Neural-network predictions for real and hypothetical materials:

Calculations on intermetallic Cr$_{4}$RuIr$_{3}$ (space group #139) with ML-r2SCAN meta-GGA yield a formation energy of -0.14 eV/atom.